Calculated results with some random noise added

* α-Al2O3, C substituting for O adjacent to the Zn-on-Al substitution: approximate HSE06 (remark: C_O–Zn_Al(-3) has rearranged away from the named sites) complex binding energy for total charge -3 -0.23 eV
* cubic Y2O3, complex of substitutional N on the O sublattice and the Y vacancy: approximate HSE06 neutral binding energy 4.33 eV
* β-Si3N4, Mg substituting for Si paired with the N vacancy at nearest-neighbour distance: approximate HSE06 stabilization energy of the pair in Mg_Si(0) + v_N(+1) → Mg_Si–v_N(+1) 4.03 eV
* silicon, Ga on Si's site next to Zn on Si's site: approximate HSE06 thermodynamic charge transition level (0/-1) from the valence band 0.69 eV
* hafnon, HfSiO4, complex of F at an O site and substitutional Ti on the Hf sublattice: approximate HSE06 (remark: some electrons of F_O–Ti_Hf(-4) may be the host's own; the host may rearrange around F_O(-1)) energy lowering upon pairing, F_O(-1) + Ti_Hf(-2) + e⁻ → F_O–Ti_Hf(-4) -1.28 eV
* α-quartz SiO2, F_O-Ge_Si pair: approximate HSE06 complex binding energy, F_O(-1) + Ge_Si(0) → F_O–Ge_Si(-1) 1.19 eV
* wurtzite ZnO [P63mc], Ag on Zn's site next to S on O's site: approximate HSE06 ε(0/-1) measured down from the conduction band edge 0.95 eV
* tetragonal SrTiO3 [I4/mcm], O monovacancy directly beside Fe substituting for Ti: approximate HSE06 (remark: sensitive to the host's soft mode; the perfect host can distort, which the reference lacks) binding energy (positive if they attract) (Fe_Ti(-1) + v_O(+2) → Fe_Ti–v_O(+1)) -0.21 eV
* GaN [P63mc], interstitial Mo diffusion, wurtzite, charge +2, unpaired electrons: 2: approximate r2SCAN migration barrier (within the (0 0 1) plane) 1.19 eV
* Ga2O3 [C2/m], Pt migration by the interstitial mechanism, β-phase, charge +2: approximate HSE06 migration barrier (along [0 1 0]) 1.48 eV
* rhombohedral LaAlO3, +1 state of interstitial Ni, unpaired electrons: 1: approximate r2SCAN kinetic barrier to long-range diffusion (in all three dimensions) 2.37 eV
* monoclinic HfO2 [P21/c], single Ta atom replacing Hf next to Si at a site normally held by Hf: approximate HSE06 binding energy for all-neutral constituents 0.42 eV
* zinc-blende SiGe [F-43m], nearest-neighbour pair of As occupying one Si site and interstitial F, an ordered alloy: approximate HSE06 (remark: F_i can rearrange into a lower defect) binding energy in the neutral charge state 1.89 eV
* ZrN, Zr-site Cu with an adjacent Zr vacancy, rock-salt: approximate r2SCAN hopping barrier for long-range diffusion (in all three dimensions) 2.92 eV
* 4H-SiC [P63mc], P_Si-Ti_Si complex: approximate HSE06 binding energy associated with P_Si(+1) + Ti_Si(0) → P_Si–Ti_Si(+1) -0.15 eV
* 2H-AlN, B-on-Al substitution and the Li-on-Al substitution side by side: approximate HSE06 binding energy evaluated at mid-gap 0.04 eV
* zinc-blende GaSb, first-neighbour pair formed by Be occupying one Ga site and an empty Ga lattice site: approximate HSE06 (remark: Be_Ga–v_Ga(-1) may not be converged) transition level above valence band (-1/-2) -0.14 eV
* MgO, Au(i)(+1), rock-salt: approximate HSE06 activation energy for migration (in all three dimensions) 0.65 eV
* monoclinic ZrO2 [P21/c], nearest-neighbour pair of the Y-on-Zr substitution and a single Ti atom replacing Zr: approximate HSE06 charge-conserving binding energy for Ti_Zr(0) + Y_Zr(0) → Ti_Zr–Y_Zr(0) 0.49 eV
* ZrSiO4 [I41/amd], interstitial Sb with charge +3, zircon-type: approximate HSE06 hopping barrier for long-range diffusion (along [0 0 1]) 2.28 eV
* diamond, V_C defect paired with S occupying one C site at nearest-neighbour distance: approximate HSE06 pair binding energy (S_C(0) + v_C(-1) → S_C–v_C(-1)) 9.75 eV
* fcc Cu, Ni(Cu) diffusing via V(Cu): approximate r2SCAN migration barrier (in all three dimensions) 0.54 eV
* bixbyite Sc2O3, Si replacing a Sc atom next to a missing O atom: approximate HSE06 pair binding energy at total charge +2 0.43 eV
* TiO2 [I41/amd], Y_Ti–V_Ti complex in charge state -5, anatase: approximate r2SCAN (remark: The guest and the vacancy have formal charges of one sign, so they may repel, and be kept together only by the definition) migration energy (along [0 1 0]) 2.05 eV